Estimated by a model fitted to DFT

Calculations on iron(110) [Im-3m] deposited on Ta5B6(010) [Cmmm] with ML-predicted r²SCAN+rVV10 yield a work of separation of 6.6 J m⁻².
With ML-predicted r²SCAN+rVV10, we obtain for VNi3(101) [I4/mmm] deposited on lithium sulfide (111) [Fm-3m] (remark: this method failed a lab check: work of separation) a work of separation of 1.3 J m⁻².
With ML-predicted r²SCAN+rVV10, we obtain for boron phosphide (100) [F-43m] deposited on Ba2ZrO4(001) [I4/mmm] a work of separation of 1.3 J m⁻².
Calculations on tin(100) deposited on sodium chloride (110) with ML-predicted r²SCAN+rVV10 (remark: this method failed a lab check: a work of adhesion's change between two substrates) yield a work of separation of 0.3 J m⁻².
With ML-predicted r²SCAN+rVV10, we obtain for rhodium(001) deposited on hafnium germanate (112) (remark: this method failed a lab check: a work of adhesion's change between two substrates) a work of separation of 2.1 J m⁻².
Calculations on yttrium monosilicide (001) [Cmcm] deposited on lanthanum oxytelluride (101) [I4/mmm] with ML-predicted r²SCAN+rVV10 (remark: this method failed a lab check: work of separation) yield a work of separation of 1 J m⁻².
Calculations on tantalum disilicide (0001) [P6422] deposited on germanium telluride (110) [Fm-3m] with ML-predicted r²SCAN+rVV10 (remark: this method failed a lab check: work of separation) yield a work of separation of 1.7 J m⁻².
Calculations on LaRh2(111) [Fd-3m] deposited on MgB9N(0001) [R-3m] with ML-predicted r²SCAN+rVV10 (remark: this method failed a lab check: work of separation) yield a work of separation of 3.1 J m⁻².
Calculations on Ba2ZrS4(001) [I4/mmm] deposited on ferric oxide (10-11) [R-3c] with ML-predicted r²SCAN+rVV10 yield a work of separation of 1 J m⁻².
Calculations on yttrium borate (100) [Cmcm] deposited on ThNiSn(110) [F-43m] with ML-predicted r²SCAN+rVV10 yield a work of separation of 2 J m⁻².
With ML-predicted r²SCAN+rVV10, we obtain for Pm-3m YZn(111) on R-3c AlF3(10-11) (remark: this method failed a lab check: work of separation) a work of separation of 1.5 J m⁻².
Calculations on RbDyO2(0001) [R-3m] deposited on CsS(010) [Immm] with ML-predicted r²SCAN+rVV10 yield a work of separation of 0.2 J m⁻².